# Values estimated by a neural network for known or invented materials

ML-r2SCAN and r2SCAN+rVV10 gives BaGa$_4$Se$_7$ (BGSe) in Pc a static dielectric constant of 14.
ML-DD-RSH-CAM predicts that a La self-interstitial (La$_{\mathrm{i}}$) in CaFe2O4-type BaLa$_2$O$_4$ (remark: further charges may be stable) has a transition level above valence band (+1/0) of 5.4 eV.
ML-r2SCAN+rVV10 predicts that bilayer NiIn2Te4 (remark: this method failed a lab check) has a work of separation of 0.29 J/m².
ML-DFT-r2SCAN gives BaZn$_7$Fe$_6$Ge in R$\bar{3}$m a plasma frequency of 3.1 eV.
ML-r2SCAN+rVV10 gives Si$_{0.76}$B$_{0.2}$H$_{0.04}$ glass (ρ = 2.272 g/cm³) (remark: a learned potential made the glass) a Young's modulus of 119 GPa.
ML-DFT-r2SCAN predicts that a (011̄2)-oriented surface of NaSc₂HfO₂N₂ in #166 has a surface energy of 1.3 J/m2.
an ML model of a dielectric-dependent hybrid + SOC predicts that SrHfO3/SrSnO3 on NdScO3(001) (remark: this method failed a lab check) has a hole barrier from the first layer into the second of 0.2 eV.
ML-HSE06 on a learned potential's paths predicts that S migration by the interstitial mechanism in CdAlSbS in R3m (path: the easiest) has a migration barrier of 0.6 eV.
ML-r2SCAN+rVV10 predicts that C3Sb5As in R-3m has a formation energy of 0.2 eV/atom.
ML-r2SCAN+D3 gives S$_{56}$Sb$_{30}$Se$_{14}$ glass (remark: a learned potential made the glass) a formation energy of -0.1 eV/atom.
ML-r2SCAN+rVV10 gives NaLi$_3$Ca$_4$Sb$_4$ in P$\bar{4}$3m a shear modulus of 26 GPa.
ML-r2SCAN+rVV10 gives a film of Os (0001) on BeO (10$\bar{1}$0) (wurtzite type) (remark: this method failed a lab check) a work of separation of 0.9 J/m².
ML-r2SCAN+rVV10 predicts that the Nb (110)/ML WSi$_2$N$_4$ junction has a unrelaxed work of separation of 0.5 J/m².
ML-DFT-r2SCAN predicts that Mn$_5$Rh$_6$Al in Immm has a formation energy of -0.6 eV/atom.
ML-r2SCAN and r2SCAN+rVV10 gives Ca$_2$SiSe$_2$O$_2$ in P2$_1$/m a static dielectric constant of 12.
ML-HSE06 + SOC gives the In$_{0.75}$Al$_{0.0625}$Ga$_{0.1875}$P/InAs$_{0.6875}$Sb$_{0.3125}$ interface grown on GaAs(001) (remark: this method failed a lab check) an electron barrier from the first layer into the second of -0.5 eV.
ML-DFT-r2SCAN predicts that Mg$_3$Pd$_5$Cu in I4mm has a phonon-limited resistivity at 300 K of 4.2 μΩ cm.
ML-r2SCAN+rVV10 predicts that MoReSe$_4$ in Pmma (temperature: 300) has a mean lattice thermal conductivity with one isotope of each element at 300 K by the Boltzmann equation in r2SCAN of 28 W/(m K).
ML-r2SCAN+rVV10 predicts that B$_2$O$_3$-SiO$_2$-Nb$_2$O$_5$ glass (34.2 mol% B$_2$O$_3$ and 2.7 mol% Nb$_2$O$_5$, balance SiO$_2$) (remark: a learned potential made the glass) has a formation energy of -2.8 eV/atom.
ML-DFT-r2SCAN predicts that BaRhSbO$_6$ in P312 (temperature: 300) has a mean lattice thermal conductivity with one isotope of each element at 300 K by the Boltzmann equation in r2SCAN of 5 W/(m K).
ML-r2SCAN+rVV10 with HSE06 band edges predicts that the RuO$_2$ (110)/ML SnO junction (remark: this method failed a lab check) has an electron barrier of 2.3 eV.
ML-DFT-r2SCAN predicts that the (331) surface of RhGa2 in Fm-3m has a work function of 4.5 eV.
ML-DFT-r2SCAN gives Sr/Y site exchange in SrY$_2$Si$_3$O$_{10}$ in P2$_1$/m (charge: 0) an energy to exchange two nearby atoms of 1.6 eV.
ML-DFT-r2SCAN gives crystalline PbNi on amorphous ZrO2 with 7 O/nm² between them (remark: a learned potential made the glass; this method failed a lab check) an effective work function of 5.0 eV.
ML-DFT-r2SCAN predicts that the (21-2) surface of La11Y6SnBi3N3 in P2/c has a work function of 2.9 eV.
ML-DFT-r2SCAN gives Ca$_3$Zn in contact with a-ZrO$_2$ (remark: a learned potential made the glass) a unrelaxed work of separation of 3.3 J/m².
ML-DFT-r2SCAN gives a (11$\bar{2}$0)-oriented Na$_3$AgTe$_2$ surface in R$\bar{3}$c a surface energy of 0.3 J/m2.
ML-r2SCAN+rVV10 on a learned potential's paths gives F vacancy diffusion in Ba$_5$P$_3$F in I4/mcm (ion charge: -1, path: the easiest) a migration barrier of 1.9 eV.
ML-HSE06 + SOC predicts that Ge/In0.0625Al0.8125Ga0.125As on Si0.9375Ge0.0625(001) (remark: this method failed a lab check) has an electron barrier from the first layer into the second of -0.2 eV.
ML-DFT-r2SCAN gives a (10$\bar{1}$4)-oriented ZrTi$_8$C$_4$N$_4$ surface in R3m a surface energy of 1.9 J/m2.
ML-DFT-r2SCAN predicts that BiAlCrO$_6$ in P4$_2$nm (T/K = 300) has an isotopically pure lattice thermal conductivity of 9 W/(m K).
ML-r2SCAN+rVV10 with HSE06 band edges gives the Pd (100)/ML antimonene junction (remark: this method failed a lab check) an electron barrier of 1.0 eV.